Output of a DFT surrogate for materials that may not exist (not first-principles results).

Task: estimate the ML-r2SCAN meta-GGA result for a stack with a mixed oxide of lithium (75%) and zirconium (25%) between amorphous SiO2 and amorphous HfO2 (remark: a learned potential made the glass; this method failed a lab check; the HfO2 is largely crystalline).
Answer: threshold shift -0.74 V

Q: What does ML-r2SCAN meta-GGA give for a stack with a mixed oxide of protactinium (75%) and germanium (25%) between amorphous SiO2 and amorphous HfO2 (remark: a learned potential made the glass; this method failed a lab check; the HfO2 is largely crystalline)?
A: The threshold shift is -0.21 V.